Neural-network predictions for possibly hypothetical materials.

formula, space group, case, functional, remark, result
Cs1 H6 In1 Ru1, "P312, no. 149", -, ML-HSE06, -, estimated minimum direct energy gap 3.37 eV
glassy Zn₃₈Se₃₆Te₂₆, -, -, ML-r2SCAN+rVV10, a learned potential made the glass, mean coordination 3.4
Ga1 O3 Sr1, "C2/m, no. 12", -, ML-r2SCAN, -, electron density-of-states effective mass 1.13 m_e
Li1 O8 Rh4 Sc1, "F4̄3m, no. 216", -, ML-r2SCAN, -, maximum longitudinal piezoelectric coefficient e_33* 0.16 C/m2
Bi1 Np1 O6 Pb1, "P4₂nm, no. 102", -, ML-r2SCAN shifted to the HSE06 gap, -, absorption coefficient at 589 nm from direct transitions 0.1 per μm
F2 Mg1, "P4₂/mnm, no. 136", "point defect S_F, in the growth that favours it most", ML-r2SCAN with HSE06 band edges, further charges may be stable, charge-state +2 formation energy (E_F at the VB maximum) -1.89 eV
Al4 B32 Ge2 La1 Mn29 Ti1, "P2/m, no. 10", -, ML-r2SCAN, -, mass per unit volume 6.05 g/cm³
Rb3KZn2Pb2, Pm, -, ML-r2SCAN, -, volume per atom 40.1 Å³/atom
FeO3Co2, P4/mmm, -, ML-r2SCAN, -, R(650 nm) 29.3 %
Mg3 Rh1 Ru2 Sn3, "P6̄2m, no. 189", -, ML-r2SCAN, -, unscreened Drude plasma energy 3.76 eV
cubic LiH (100)/cubic GaAs (110) heterostructure, -, -, ML-r2SCAN+rVV10 with HSE06 band edges, -, conduction band step from GaAs to LiH 1.46 eV
ZnPtI6, P-31c, at 300 K, ML-r2SCAN, -, polycrystalline lattice thermal conductivity (100 nm grain size) 0.57 W/(m K)
Bi1 Ni2 Y2, "Immm, no. 71", -, ML-r2SCAN, -, C44 25.2 GPa
Na2SrLaSc2N3, P4/nmm, -, ML-HSE06, -, estimated band gap including spin-orbit coupling 0.01 eV
CdGaCl4, P-1, -, ML-r2SCAN with spin–orbit coupling, -, spin splitting of the conduction band 0.0 meV
C6H12MnO14P2, P-1, -, ML-r2SCAN+U+rVV10, -, volume per atom 9.31 Å³/atom